ML estimates for real and hypothetical materials (not first-principles results)

compound & space group & functional & average electron effective mass [m_0] \\
\hline
monoclinic La$_{8}$Cd$_{3}$NiGe$_{4}$O$_{24}$ & No. 14 & ML-DFT (r2SCAN) & 0.6 \\
Cu2Mn3GaO8 & P-1 & ML-DFT (r2SCAN) & 1.8 \\
orthorhombic La$_{2}$Ge$_{2}$S$_{5}$ & No. 62 & ML-r2SCAN+rVV10, without spin-orbit coupling, over all directions & 0.7 \\
Li2BO4 & P-1 & ML-DFT (r2SCAN) & 4 \\
rhombohedral CaPa$_{2}$GdO$_{6}$ & No. 146 & ML-DFT (r2SCAN) & 4 \\
orthorhombic Hf$_{3}$H$_{7}$CdCl$_{2}$NO$_{2}$ & No. 33 & ML-r2SCAN+rVV10 & 1.4 \\
K3BrCl2 & P-3m1 & ML-r2SCAN+rVV10 & 0.4 \\
monoclinic Na$_{2}$Mg(SO$_{4}$)$_{2}$ & No. 15 & ML-DFT (r2SCAN) & 0.5 \\